Throughout this document, values are a machine-learned model's estimates of what the named functional would produce, not calculations or measurements. Some random noise has been added.

In ML-predicted hybrid DFT (HSE06), the total complex binding energy (summed formation energies of the neutral constituents minus that of the neutral cluster) associated with a vacancy decorated with three In and one Te on adjacent substitutional sites in diamond cubic elemental silicon (Fd-3m) is 7.3 eV.
Modelling an interstitial Au atom at the plane of contact between TiAl$_{3}$ (D022) and Si(111) (remark: an idealized interface) with ML-predicted DFT (r2SCAN), one finds that the segregation energy (negative when the best interface site is more stable than a site inside the semiconductor) is about -3.3 eV.
System: a vacant site bordered by three Bi in substitutional positions in diamond cubic Si (Fd-3m) (remark: all defects neutral); functional: ML-predicted hybrid DFT (HSE06); total binding energy: 5.3 eV.
For the bulk-to-interface transfer energy (dopant energy at the best interface site minus that in the semiconductor) for the N_Si substitutional defect at the buried interface of ZrAg-covered Si(001) (remark: an idealized interface), the ML-predicted DFT (r2SCAN) value is -3.7 eV.
The value we adopt for the ML-predicted hybrid DFT (HSE06) binding energy E$_{b}$ (> 0 is attractive) for neutral pair from neutral constituents of the Nb$_{\mathrm{Ge}}$-Au$_{\mathrm{Ge}}$ associate in diamond-cubic Ge is about 0.80 eV.
When a pair made of an O-on-Si substitution and an In-on-Ge substitution in zinc-blende Si<sub>0.5</sub>Ge<sub>0.5</sub> (alloy in an ordered configuration) is treated with ML-predicted hybrid DFT (HSE06), the pair binding energy (neutral pair from neutral constituents, positive means attraction) is about 1.9 eV.
Note on Pb(001) in contact with TaSi$_{2}$(10$\bar{1}$1) (C40 structure) across an interface containing a sheet density of 9.9e14 Cl atoms per cm² (remark: this method has passed no lab check, and failed one on pairs that react): relaxed work of separation with ML-predicted r2SCAN+rVV10 is 0.4 J/m².
Going by ML-predicted hybrid DFT (HSE06), the association energy (isolated defects minus complex) for neutral defects for H on O's site next to In on Sc's site in cubic Sc2O3 (Ia-3) should be -0.05 eV.
